Task: estimate the ML-r2SCAN result for SrLaZn4 [F-43m, #216].
Answer: plasma frequency 4.5 eV